Machine-learning estimates, not calculations

[ML-HSE06] HfZrO4 (space group Pc), Si occupying one Hf site next to a single Co interstitial, an ordered alloy (remark: shallow levels aren't counted): (+2/+1) level measured from the valence band maximum = 2.86 eV
[estimated HSE06] diamond-cubic Ge (space group Fd-3m), Sn on Ge's site next to interstitial F (remark: shallow levels aren't counted): transition level above valence band (+1/-1) = 0.12 eV
[ML-predicted HSE06] beta-Ga2O3 (space group C2/m), nearest-neighbour pair of interstitial O and the Ga monovacancy (remark: shallow levels aren't counted): E(-2/-3) − E_VBM = 2.91 eV
[ML-estimated HSE06] cuprite Cu2O, F replacing an O atom paired with an extra, interstitial Fe atom (remark: shallow levels aren't counted): thermodynamic charge transition level (+1/0) from the valence band = 1.18 eV
[ML-HSE06] hafnon, HfSiO4, Sc occupying one Hf site paired with the Sr_Hf substitutional defect at nearest-neighbour distance (remark: shallow levels aren't counted): position of the -1/-2 level above the VBM = 1.5 eV
[estimated HSE06] rock-salt MgO, nearest-neighbor pair of a Co atom at an interstitial site and an As_Mg substitution (remark: shallow levels aren't counted): transition level above valence band (+2/+1) = 4.1 eV
[ML-HSE06] theta-Al2O3 (space group C2/m), Re on the Al site beside a Ga atom occupying an Al site (remark: shallow levels aren't counted): ε(+2/+1) above the valence band maximum = 2.31 eV
[ML-HSE06] 2H-AlN, vacancy on the nitrogen site beside substitutional potassium on the aluminum sublattice (remark: shallow levels aren't counted): position of the +3/+2 level above the VBM = 0.3 eV
[ML-estimated HSE06] α-quartz SiO2, substitutional As on the Si sublattice next to interstitial Na (remark: shallow levels aren't counted): 0/-2 charge-state transition energy above the VBM = 7.19 eV
[ML-estimated HSE06] 2H-WS2 (space group P63/mmc), Si in place of one S atom beside Mn in place of one W atom (remark: shallow levels aren't counted): thermodynamic charge transition level (+1/0) from the valence band = 0.22 eV
[ML-estimated HSE06] cubic CeO2, Y on Ce's site next to interstitial Ni (remark: shallow levels aren't counted): transition level above valence band (+3/+2) = 0.94 eV
[ML-predicted DFT-HSE06] monoclinic ZrO2 (space group P21/c), Sn on Zr's site next to interstitial vanadium (V, which isn't a vacancy) (remark: shallow levels aren't counted): transition level ε(−2/−1) measured from the VBM = 4.56 eV